Formula & Symmetry & Method & Result \\
\hline
MnRuO4 & Pmma & ML-r²SCAN+U & plasma frequency 1.74 eV \\
SnB2Pd12 & C2/m & ML-r²SCAN & plasma frequency 4.05 eV \\
Fe6CoAu5 & I-4c2 & ML-r²SCAN & plasma frequency 5.84 eV \\
Zr₄Zn₃Co₄GePt₄ & F4̄3m & ML-r²SCAN & plasma frequency 2.19 eV \\
CuGa₇ & Fmmm & ML-r²SCAN & plasma frequency 9.32 eV \\
V6CuAg2Mo3 & P-43m & ML-r²SCAN & plasma frequency 2.52 eV \\
FeNb₂Ta₅ & Pbam & ML-r²SCAN, from the Fermi surface & mean plasma frequency 4.42 eV \\
Cr2In4Ga4Cu3Rh3 & P21/m & ML-r²SCAN & plasma frequency 2.98 eV \\
AuRhPt₉Pd₉Ta₄ & P4/mmm & ML-r²SCAN & plasma frequency 3.15 eV \\
Au₇Ru₃Cu₂Nb₆Sc₆ & P4/mmm & ML-r²SCAN & plasma frequency 3.51 eV \\
Ir₂InTi₇Hf₃ & Cmcm & ML-r²SCAN & plasma frequency 2.13 eV \\
Rh₄Pd₂In₃Hf₅Y₈ & R3̄m & ML-r²SCAN & plasma frequency 2.09 eV \\
Ni2Pd7Te & C2/m & ML-r²SCAN & plasma frequency 3.35 eV \\
BiY₄Nd₄As₆Se & Cmmm & ML-r²SCAN & plasma energy in r2SCAN 3.35 eV \\
Ru₂Au₂Ca₃Si₄ & Immm & ML-r²SCAN & plasma frequency 3.31 eV \\
Pd₇Ge₂Ga & I4/mmm & ML-r²SCAN & plasma frequency 4.66 eV \\